| Formula | Functional | Remark | Energy of formation (E_form) [eV per atom] |
|---|---|---|---|
| amorphous As38Ga5Sb57 | ML-r²SCAN+D3 | a learned potential made the glass | -0.03 |
| amorphous Si54Ta27Mg19 oxide | ML-r²SCAN | a learned potential made the glass | -2.93 |
| amorphous Ge-Si-Se-Te (29 at.% Si, 29 at.% Se and 10 at.% Te, balance Ge) | ML-r²SCAN+D3 | a learned potential made the glass | -0.06 |
| amorphous Si15.6La13.7Ti8.7O47.7N14.3 | ML-r²SCAN | a learned potential made the glass | -2.82 |
| amorphous Si10Ge25As5Te60 | ML-r²SCAN+D3 | a learned potential made the glass | 0.06 |
| amorphous Si40Mg40Al20 oxide | ML-r²SCAN | a learned potential made the glass | -2.97 |
| amorphous As34Sb12Se54 | ML-r²SCAN+D3 | a learned potential made the glass | -0.05 |
| amorphous Se-S-Ge (20 at.% S and 16 at.% Ge, balance Se) | ML-r²SCAN+D3 | a learned potential made the glass | -0.05 |
| amorphous Se-Te-S-As-Ge (27 at.% Te, 15 at.% S, 13 at.% As and 10 at.% Ge, balance Se) | ML-r²SCAN+D3 | a learned potential made the glass | -0.03 |
| amorphous As-S-Sb-Se (25 at.% S, 24 at.% Sb and 23 at.% Se, balance As) | ML-r²SCAN+D3 | a learned potential made the glass | -0.08 |
| amorphous Si-Al-Ta-O (cation ratio Si:Al:Ta = 62:27:11) | ML-r²SCAN | a learned potential made the glass | -2.95 |
| amorphous Si82Y13Al5 oxynitride with 21% N | ML-r²SCAN | a learned potential made the glass | -2.57 |